Estimates from a network trained on simulations for materials that may not exist.

Calculations on Li10Ta2CuS10 [P1, No. 1] with ML-HSE06 yield a predicted energy band gap of 1.23 eV.
Calculations on Sr2ZnSiO5 [Cmc21] with ML-r²SCAN yield a predicted energy band gap of 3.52 eV.
Calculations on SiO2-GeO2-B2O3 glass (32.3 mol% GeO2 and 4.2 mol% B2O3, balance SiO2) with ML-r2SCAN with HSE06's shift (remark: a learned potential made the glass; this method failed a lab check) yield a predicted band gap energy by the Tauc method of 6.00 eV.
With ML-r²SCAN, we obtain for Sc4Te2Se3 [C2/m, No. 12] a predicted energy band gap of 0.00 eV.
With ML-r²SCAN, we obtain for Li2CeAl3V9Ag3 [C2, No. 5] an enthalpy of formation of -0.06 eV/atom.
With ML-r²SCAN, we obtain for an amorphous SiO2–HfO2 dielectric stack incorporating an interlayer of thallium oxide (remark: a learned potential made the glass; this method failed a lab check; the HfO2 is largely crystalline) a threshold voltage shift of -1.157 V.
With ML-r2SCAN+rVV10, we obtain for Fr2S (0 0 1) [Pnma, No. 62] a specific surface energy of 0.27 J/m².
Calculations on SrMg14CrC16 [Pmmm, No. 47] with ML-r2SCAN+U yield a predicted energy band gap of 0.00 eV.